Formula & Space group & Method & Remark & Predicted E_gap [eV] \\
\hline
BaHo2V8GaS19 & P-1 & ML-HSE06 & 4f levels left out & 1.23 \\
C13H11ClTlN3 & Cmc21 & ML-HSE06 & - & 3.59 \\
BaO8P2Si & P6322 & ML-HSE06 & - & 7.12 \\
BaO4Zn3 & P1 & ML-HSE06 & - & 3.06 \\